BaIr6B4 in P6/mmm, #191 / ML-r²SCAN, quasi-harmonic to first order / mean linear thermal expansion at 300 K by r2SCAN 6.6 10⁻⁶/K
KGaGeAs2 in R3m, #160 / ML-r²SCAN+rVV10 / shear modulus 29.6 GPa
GeS in Fm-3m, #225 / ML-r²SCAN+D4 / bulk modulus 72 GPa
Mg4Sb2O in I4/mmm, #139, interchange of one Mg atom and one Sb atom, charge: 0 / ML-r²SCAN+rVV10 / energy to exchange two nearby atoms 5.49 eV
LuSe2 in Pnma / ML-r²SCAN+rVV10 / mean lattice thermal conductivity with one isotope of each element at 300 K by the Boltzmann equation in r2SCAN 2.14 W/(m K)
NpZn2P2 in I4/mmm, #139 / ML-DFT (PBEsol) / resistivity at 300 K 51 μΩ cm
TlGdW2O8 in C2/c, #15, neutral missing gadolinium atom (V_{Gd}), Gd-rich limit / ML-r2SCAN meta-GGA / formation energy 13.64 eV
body-centered cubic Au, Al at infinite dilution / ML-r2SCAN meta-GGA / heat of solution from its element -0.86 eV
CdPd2In3 in Fd-3m, #227, (100)-oriented surface / an ML model of the study of adsorption in HSE06+D4 (starting from r²SCAN's structures) / adsorption energy of C by HSE06+D4 4.47 eV
Cr4Te4Ir3Rh in Amm2, #38 / ML-r²SCAN+rVV10 / bulk modulus 106 GPa
Li3NbTe4 in P-43m, #215, missing tellurium atom (V_{Te}) / ML-HSE06 hybrid DFT (remark: further charges may be stable) / transition level above valence band (+1/0) 1.02 eV
Ni(001) on Sr2TiO4(001) (K2NiF4 structure) / ML-r²SCAN+rVV10 with HSE06 band edges / electron barrier 0.56 eV